Estimates, from a fitted model

ML-estimated volume per atom [Å^3]:
Zn₂PaEuO₆ (space group Fm-3m) | 12.57
Pd₂₃Th₆ | 17.56
BrNTh | 21.6
ThO₁₃ (space group Fm-3c) | 15.44
CuAc₆S₂Br₂O₁₁ | 18.18
Np₃KF₄O₇ | 15.43
K₀.₈Na₀.₂UH₃SO₈ | 12.89
K2UWI2O12 | 16.54
UK₆O₂F₈ | 17.99
Cu₅GeU | 14.59
U2Hg | 23.5
ThSiRh | 19.82
SnIn₂UO₄ | 16.58
ThGeS₄ | 24.2
Pa₃TlO₄ | 16.63
Rb₀.₇Cs₀.₃U₂O₄F₅ | 17.33